Estimates, from a fitted model

# ML-estimated Debye θ [K]; ML-estimated highest phonon frequency [cm⁻¹]; ML-estimated formation enthalpy [eV/atom]
ScOs1.82Si1.18C | 351, 770, -0.53
CsCr2As2 | 217, 300, -0.41
Mn3Ge2O6 | 451, 740, -1.97
RbFe2Ta2 | 210, 300, 0.07
Fe5Si4 | 578, 440, -0.35
NiSe6 | 192, 290, -0.11
Ba2YbIrO6 | 351, 740, -2.58
Ga4Hg5Se5 | 155, 260, -0.44
Ba4Mg2Ag3As5 | 241, 250, -0.90
Co0.9Au1.1 | 238, 220, 0.09
Er0.9Dy0.1 (No. 194) | 185, 130, -0.10
Lu0.71Sc0.29MnSi | 364, 370, -0.64
Y2Cd3As2P2 | 263, 280, -0.86
ZrReB4 | 675, 870, -0.66
La3Ni2C2N3 (No. 139) | 327, 1200, -0.92
Zr2InCo2Pt3 | 264, 220, -0.73
CrSmSi3 | 416, 420, -0.53
Au0.67Pd0.33Te2 | 177, 170, -0.13
BiCuS3 | 214, 360, -0.28
La3Cu3Bi4 | 234, 180, -0.73
TiSiIr | 372, 450, -1.00
FeInAu | 201, 180, -0.04
Sr2Eu3As2O2 (No. 139) | 259, 280, -2.23
La0.69Ho0.31 | 153, 130, -0.05